Surrogate-model predictions

{"compound": "monoclinic HfO2", "system": "nearest-neighbour pair of a single Lu atom replacing Hf and a single C interstitial", "method": "ML-predicted HSE06", "remark": "shallow levels aren't counted", "-2/-3 thermodynamic level (from VBM) [eV]": 3.91}
{"compound": "4H-SiC", "space_group": "P63mc", "system": "Au on Si's site next to N on C's site", "method": "ML-HSE06", "remark": "shallow levels aren't counted", "location of ε(-1/-2) above the valence band edge [eV]": 2.34}